amorphous Al$_{2}$O$_{3}$ covered by HfIr by ML-r2SCAN (remark: a learned potential made the glass; this method failed a lab check) => effective work function 3.98 eV
amorphous HfO$_{2}$ covered by Tl by ML-r2SCAN (remark: a learned potential made the glass; this method failed a lab check) => effective work function 3.83 eV
amorphous ZrO$_{2}$ covered by largely disordered Ca$_{3}$Ir by ML-r2SCAN (remark: a learned potential made the glass; this method failed a lab check) => effective work function 3.51 eV
amorphous Al$_{2}$O$_{3}$ covered by crystalline TiZr by ML-r2SCAN (remark: a learned potential made the glass; this method failed a lab check) => effective work function 3.62 eV